Estimates, from a fitted model

# ML-estimated band-gap energy [eV]; ML-estimated melting temperature T_m [K]
DyK2Br5: 4.8 900
SnCsO3: 3.5 1366
HoInO3: 3.7 2361
Bi2Ga4O8.97B0.03: 2.8 1470
Tl2Te0.5S0.5Br6: 2.2 609
ZnAl0.2Sc1.8S4: 2.3 1721
KEu0.95Dy0.05PdO3: 1.6 1578
ZnCd3Se2Cl4: 2.8 942
Cu6PO5Cl: 2.6 1163
Cs2SnI5.56Br0.44 (Fm-3m): 1.3 719
VNO: 1.3 1419
Al1.99Ge0.01O3: 8.6 2250
CuMgSrN2 (P-3m1): 1.3 1360
GaZnMgO3: 4.2 1843
YPdBi0.8As0.2: 0.11 1603
Cs0.4Rb0.6InTe2: 1.9 990
FeAu0.2Br1.8: 2.9 763
Ag2Hg3S4: 1.8 874
Ir2BaH2O9: 0.9 846
SnLaNaO4: 4.4 1861
Mg1.34Mo0.66PN3: 2.6 1824
RbZn2BBr1.9N0.1O3: 5.8 1033
Rb2GeSe2O8: 4.8 925
BaPrAg0.08Cu0.92S3: 2.2 1522